Machine-learning estimates, not calculations

A complex of an Y_Hf substitution and a Be interstitial in HfO2 [Pca21] was studied in surrogate HSE06, where its neutral-state association energy equals 3.44 eV. Within ML-estimated HSE06, Ag on Al's site next to Si on O's site in theta-Al2O3 [C2/m] is found to have an association energy for Ag_Al(0) + Si_O(+4) → Ag_Al–Si_O(+4) of 5.04 eV. Ni at a site normally held by Ga directly beside interstitial Li in β-Ga2O3 was studied in surrogate HSE06, where its binding energy in the neutral charge state equals 3.35 eV. Within ML-HSE06, P on Si's site next to interstitial H in quartz (SiO2) [P3221] is found to have a binding energy of the complex formed via P_Si(+1) + H_i(+1) → P_Si–H_i(+2) of -1.18 eV. Within estimated HSE06, As on Si's site next to K on Si's site in Si-I is found to have a neutral binding energy of 1.8 eV. A Na_i interstitial beside interstitial Be in wurtzite GaN [P63mc] was studied in ML-HSE06, where its binding energy of the +3 complex equals -0.75 eV. Within ML-estimated HSE06, the nearest-neighbour pair of Ge on the Si sublattice and Zr on the C sublattice in 3C-SiC is found to have a binding energy (positive if they attract) (Ge_Si(0) + Zr_C(0) → Ge_Si–Zr_C(0)) of 0.08 eV.